Surrogate-model predictions

[ML-estimated r2SCAN+rVV10] Pnnm CuSe2(001) on P63/mmc Pm(0001): work of interfacial separation = 3.27 J/m²